Estimates for ideal, clean interfaces

compound & functional & remark & work of separation W$_{sep}$ [J m⁻²] \\
\hline
Pb(001)/B-terminated Ta$_{2}$B(001) interface & surrogate r²SCAN+rVV10 & this method has passed no lab check, and failed one on pairs that react & 1.8 \\
R-3c Zr3O(0001) on Pm-3m HfIr3(110) & surrogate r²SCAN+rVV10 & - & 6.29 \\
hexagonal YB$_{2}$(11$\bar{2}$0)/β-Li$_{3}$Sb(110) & surrogate r²SCAN+rVV10 & this method failed a lab check: work of separation & 1.38 \\
monoclinic Ta$_{6}$S(001)/TiAl3-type NbGa$_{3}$(101) & surrogate r²SCAN+rVV10 & - & 4.69 \\
ε-Ni$_{3}$N(10$\bar{1}$1)/cubic antiperovskite Na$_{3}$OCl(110) & surrogate r²SCAN+rVV10 & this method failed a lab check: work of separation & 1.43 \\
cubic Mg$_{2}$Si(110)/orthorhombic CaSnO$_{3}$(100) & surrogate r²SCAN+rVV10 & - & 1.98 \\
Sn(100)/LaAlO$_{3}$(10$\bar{1}$0) interface & surrogate r²SCAN+rVV10 & this method failed a lab check: a work of adhesion's change between two substrates & 0.69 \\
Pm-3m Cu3Au(110) on R-3m RbSmO2(0001) & surrogate r²SCAN+rVV10 & this method failed a lab check: work of separation & 0.47 \\
P63/mmc Ti2GaN(0001) on R-3m Bi3Se4(0001) & surrogate r²SCAN+rVV10 & - & 3.43 \\
Pm-3m TiRe(100) on Cc Cu2GeSe3(010) & surrogate r²SCAN+rVV10 & this method failed a lab check: work of separation & 3.27 \\
P63/mmc Nb2AlC(0001) on P4/mmm NbIr(100) & surrogate r²SCAN+rVV10 & - & 5.61 \\
Fdd2 Ba3P4(100) on P4/nmm NaMgAs(101) & surrogate r²SCAN+rVV10 & - & 0.52 \\
cubic NiMnSb(111)/cubic LaPb$_{3}$(111) & surrogate r²SCAN+rVV10 & - & 1.96 \\
cubic Ge(100)/cation-ordered rock-salt Li$_{3}$NbO$_{4}$(100) & surrogate r²SCAN+rVV10 & - & 0.49 \\
orthorhombic Zr$_{3}$AlN(001)/cubic FeRh(110) & surrogate r²SCAN+rVV10 & - & 3.41 \\
cubic Si(100)/defect chalcopyrite ZnIn$_{2}$Se$_{4}$(001) & surrogate r²SCAN+rVV10 & - & 1.51 \\
monoclinic HfTe$_{3}$(001)/orthorhombic SrSnO$_{3}$(001) & surrogate r²SCAN+rVV10 & this method failed a lab check: work of separation & 0.4 \\
tetragonal Fe$_{2}$B(001)/α-Ti$_{3}$SiC$_{2}$(0001) & surrogate r²SCAN+rVV10 & - & 5 \\
hexagonal WC(11$\bar{2}$0)/hexagonal BN(0001) & surrogate r²SCAN+rVV10 & this method failed a lab check: work of separation & 0.65 \\
α-B$_{6}$O(0001)/tetragonal La$_{2}$Pd$_{2}$O$_{5}$(110) & surrogate r²SCAN+rVV10 & - & 2.75 \\
Ru(0001)/Cu$_{2}$O(111) interface & surrogate r²SCAN+rVV10 & this method failed a lab check: a work of adhesion's change between two substrates & 2.41 \\
P212121 Ag2GeO3(001) on P3221 SiO2(10-11) & surrogate r²SCAN+rVV10 & - & 2.74 \\
cubic YB$_{12}$(110)/TaN(10$\bar{1}$0) (P$\bar{6}$m2) & surrogate r²SCAN+rVV10 & - & 2.83 \\
tetragonal TiSb$_{2}$(110)/tetragonal YPO$_{4}$(110) & surrogate r²SCAN+rVV10 & this method failed a lab check: work of separation & 1.2 \\
P4/mmm FePt(101) on C2/c ZnSiO3(100) & surrogate r²SCAN+rVV10 & this method failed a lab check: work of separation & 1.12 \\
hexagonal TiSe(10$\bar{1}$0)/3C-Ag(110) & surrogate r²SCAN+rVV10 & - & 0.96 \\
anosovite-type Ta$_{3}$N$_{5}$(110)/cubic antiperovskite Sr$_{3}$BiN(100) & surrogate r²SCAN+rVV10 & - & 2.02 \\
Tl(0001)/diamond-structured C(001) interface & surrogate r²SCAN+rVV10 & this method failed its lab check & 1.15 \\
β-Ta$_{2}$N(11$\bar{2}$$\bar{1}$)/tetragonal GeO$_{2}$(100) & surrogate r²SCAN+rVV10 & this method failed a lab check: work of separation & 3.33 \\
orthorhombic HfSi(110)/hexagonal Re(10$\bar{1}$1) & surrogate r²SCAN+rVV10 & - & 4.46 \\
cubic Fe(110)/body-centered cubic Mo(100) & surrogate r²SCAN+rVV10 & - & 4.52 \\
body-centered cubic Nb(110)/orthorhombic Pd$_{7}$Se$_{4}$(110) & surrogate r²SCAN+rVV10 & - & 3.84 \\